Machine-learning estimates, not calculations

formula	theory	remark	work of separation W$_{sep}$ [J m-2]
cubic Ni(100) with a tetragonal FePd(101) overlayer	ML-estimated r²SCAN+rVV10	-	3.5
orthorhombic CaSnO$_3$(100) with a hexagonal MoP(0001) overlayer	ML-estimated r²SCAN+rVV10	this method failed a lab check: work of separation	3.1
trigonal Pr$_2$O$_3$(0001) with an orthorhombic YGe(111) overlayer	ML-estimated r²SCAN+rVV10	this method failed a lab check: work of separation	1.3
P6/mmm YbSi2(10-11) on P21/c MoO2(10-1)	ML-estimated r²SCAN+rVV10	-	1.7
Pnma HfSi(210) on I4/mcm Hf2Si(101)	ML-estimated r²SCAN+rVV10	-	3
trigonal Co$_2$AlSi$_2$(0001) with a hexagonal ThNi$_2$(10-10) overlayer	ML-estimated r²SCAN+rVV10	-	4.6
Pnma SrRuO3(100) on Aem2 Ta3S2(010)	ML-estimated r²SCAN+rVV10	-	1.7
rhombohedral MoS$_2$(0001) with a tetragonal AgAlTe$_2$(103) overlayer	ML-estimated r²SCAN+rVV10	-	0.2
Im-3m Cs(110) on Fd-3m PrPt2(110)	ML-estimated r²SCAN+rVV10	-	1
cubic RbCl(100) with a cubic PaIr$_3$(100) overlayer	ML-estimated r²SCAN+rVV10	this method failed a lab check: work of separation	0.5
cubic Sc$_3$InN(100) with a cubic V$_3$Sb(100) overlayer	ML-estimated r²SCAN+rVV10	-	2.8
tetragonal TaAs(103) with a cubic Al(111) overlayer	ML-estimated r²SCAN+rVV10	-	1.6